Ba$_2$Ce$_2$MnAl$_2$Se$_9$ (space group P$\bar{1}$, triclinic) was studied in ML-r2SCAN+rVV10, where its vibrational free energy at 50 K equals 26 meV/atom. Within ML-r2SCAN, Co$_4$Pd$_{10}$Ac$_{21}$ (space group C2/m, monoclinic) is found to have an interband part of Im ε(ω) at a photon energy of 1 eV of 35. Within ML-r2SCAN, Cu$_2$FeSb (space group I4/mmm, tetragonal) is found to have a CIELAB lightness L* of 81. Ca$_{12}$ReAg$_9$Au$_3$ (space group P4, tetragonal) was studied in ML-r2SCAN, where its A^U equals 0.18.